Surrogate-model predictions

MgPd(111) with a Zr2Ni(110) overlayer / ML-predicted r2SCAN+rVV10 / W_sep 3.35 J m⁻²
Ag(111) with a Pb(111) overlayer / ML-predicted r2SCAN+rVV10 / W_sep 1.56 J m⁻²
CaWO4(001) with a Ni2In3(0001) overlayer / ML-predicted r2SCAN+rVV10 (remark: this method failed a lab check: work of separation) / W_sep 0.45 J m⁻²
Sr-ended SrVO3(001) (cubic perovskite structure)/Pt(001) interface / ML-predicted r2SCAN+rVV10 (remark: this method has passed no lab check, and failed one on pairs that react) / W_sep 1.64 J m⁻²
ScRh3(110) with a Pd3Te2(010) overlayer / ML-predicted r2SCAN+rVV10 / W_sep 3.22 J m⁻²
cubic ZnS(110) with a CrB4(001) overlayer / ML-predicted r2SCAN+rVV10 (remark: this method failed a lab check: work of separation) / W_sep 1.42 J m⁻²
Pt2B(10-10) with a SrMg(111) overlayer / ML-predicted r2SCAN+rVV10 / W_sep 3.03 J m⁻²
Cu(110) with a NbGe2(10-10) overlayer / ML-predicted r2SCAN+rVV10 / W_sep 2.85 J m⁻²
cubic BN(110) with a VH2(110) overlayer / ML-predicted r2SCAN+rVV10 (remark: this method failed a lab check: work of separation) / W_sep 1.67 J m⁻²
In(110) with a TiSi2(001) [Fddd] overlayer / ML-predicted r2SCAN+rVV10 / W_sep 1.48 J m⁻²
Fm-3m RbCl(110) on Pnma NdScO3(100) / ML-predicted r2SCAN+rVV10 / W_sep 0.55 J m⁻²
P63/mcm Sc5Si3(10-10) on P213 PtAl(110) / ML-predicted r2SCAN+rVV10 / W_sep 3.25 J m⁻²
Si-ended W5Si3(110) (W5Si3 structure)/Ag(001) interface / ML-predicted r2SCAN+rVV10 (remark: this method has passed no lab check, and failed one on pairs that react) / W_sep 2.02 J m⁻²
SrRuO3(010) with a Rh2P(100) overlayer / ML-predicted r2SCAN+rVV10 / W_sep 3.53 J m⁻²
Tl2PtCl6(100) with a SnO2(100) overlayer / ML-predicted r2SCAN+rVV10 / W_sep 0.28 J m⁻²
P6/mmm ZrB2(11-20) on Fm-3m Pd(111) / ML-predicted r2SCAN+rVV10 / W_sep 4.74 J m⁻²